| Crystal | Space group | System | Functional | Remark | Result |
|---|---|---|---|---|---|
| Cs₂PtCl₄ (cesium platinum chloride) | P4/mmm, No. 123 | - | ML-r2SCAN and r2SCAN+rVV10 | - | static dielectric constant 4.35 |
| InP–GaAs₀.₅Sb₀.₅ heterointerface grown on InAs(001) | - | - | ML-HSE06 with spin–orbit coupling | this method failed a lab check | conduction band step from InP to GaAs₀.₅Sb₀.₅ 0.00 eV |
| LaCoFeC₂ (lanthanum cobalt iron carbide) | I4̄m2, No. 119 | - | ML-DFT (r2SCAN) | - | plasma energy ħω_p 3.80 eV |
| Al₃Au₂Pd₁₅Rh₂₁Zn₂₂ | P4mm, No. 99 | - | ML-DFT (r2SCAN) | - | bulk elastic modulus 188 GPa |
| K2CrNi3As4 | P1 | - | ML-r2SCAN+rVV10 | - | plasma energy ħω_p 2.39 eV |
| AuN₁₆Na₁₅O₁₆Si₁₆ | P1, No. 1 | - | ML-hybrid DFT (HSE06) | - | predicted energy band gap 4.46 eV |
| AlBN₂ | Pmc2₁, No. 26 | germanium-for-nitrogen substitution | ML-r2SCAN with HSE06 band edges | further charges may be stable | (+1/0) defect level above the top of the valence band 2.32 eV |
| C₂₂H₁₂Br₂N₂O₂ | P2₁/m, No. 11 | - | ML-r2SCAN, with HSE06's ε∞ | - | static dielectric constant 4.29 |
| Pd₈Pt₂In intermetallic | C2/m, No. 12 | - | ML-DFT (r2SCAN) | - | predicted energy band gap 0.00 eV |
| VRh on a Cd₂SeTe (110) substrate | - | - | ML-r2SCAN with HSE06 band edges | this method failed a lab check | barrier height ΦBn -0.19 eV |
| Mg3AuF6 | Pnma | (001) surface, from the bulk band edges | ML-DFT (r2SCAN) | - | ionization potential (IP) 5.81 eV |
| Ni₂HfAl intermetallic | P6₃/mmc, No. 194 | - | ML-DFT (r2SCAN) | - | bulk elastic modulus 170 GPa |